Machine-learning estimates, not calculations

Compound; Space group; System; Method; Remark; Result
CuAu-I ordered InGaAs2; P-4m2; Li on the Ga sublattice directly beside the Ag-on-Ga substitution, an ordered alloy; surrogate HSE06; shallow levels aren't counted; ε(-1/-2) above the valence band maximum 0.28 eV
monoclinic HfO2; -; interstitial K atom immediately neighbouring Nb substituting for Hf; ML-estimated HSE06; shallow levels aren't counted; +2/+1 level, VBM-referenced 3.5 eV
diamond (C); -; one Ni atom in place of a host C atom in the first coordination shell of interstitial F; estimated HSE06; shallow levels aren't counted; transition level above valence band (0/-1) 1.9 eV
2H-WSe2; -; one N atom in place of a host Se atom adjacent to the F_i defect; ML-predicted HSE06; shallow levels aren't counted; thermodynamic -1/-2 level above the valence band 0.73 eV